Calculated results with some random noise added

Formula	Space group	System	Theory	Remark	Result
monoclinic hafnium(IV) oxide	-	complex formed by zirconium on the hafnium site and the oxygen self-interstitial (Zr(Hf)–O(i))	approximate HSE06	-	association energy for Zr(Hf) (q = 0) + O(i) (q = -2) -> (Zr(Hf)-O(i)) (q = -2) (> 0 is attractive) -0.32 eV
corundum aluminum(III) oxide	-	K(i) migration, q=+1	approximate HSE06	-	migration barrier in the (0 0 1) plane 2.54 eV
wurtzite aluminium nitride	-	nitrogen self-interstitial (N(i))	approximate HSE06	-	(+2/+1) double donor level above the valence band 0.8 eV
monoclinic ZrO2	P21/c	Ge on Zr's site next to interstitial O	approximate HSE06	-	association energy for Ge(Zr) (q = -2) + O(i) (q = -2) -> (Ge(Zr)-O(i)) (q = -4) (> 0 is attractive) -0.18 eV
elemental silicon-I	-	complex formed by a substitutional sulfur dopant and a substitutional tin dopant (SSi–SnSi)	approximate HSE06	-	(+1/0) donor level below the conduction band 0.46 eV
4H-carborundum	-	Ga(i) migration, q=+3	approximate r2SCAN	-	migration barrier in the (0 0 1) plane 1.68 eV
wurtzite GaN	P63mc	B on Ga's site next to Cd on Ga's site	approximate HSE06	-	(0/-1) acceptor level above the valence band 0.67 eV
alpha-quartz silicon(IV) oxide	P3221, #154	complex formed by phosphorus on the silicon site and a vacancy on the silicon sublattice (PSi–VSi)	approximate HSE06	P_Si–v_Si(+1) may not be converged	association energy for P(Si) (q = +1) + V(Si) (q = 0) -> (P(Si)-V(Si)) (q = +1) (> 0 is attractive) 0.78 eV
monoclinic gallium sesquioxide	-	complex formed by beryllium on the gallium site and zinc on the gallium site (BeGa–ZnGa)	approximate HSE06	-	(0/-1) acceptor level above the valence band 1.39 eV
zinc-blende gallium monoarsenide	-	complex formed by boron on the gallium site and copper on the gallium site (BGa–CuGa)	approximate HSE06	-	(-1/-2) double acceptor level above the valence band 0.72 eV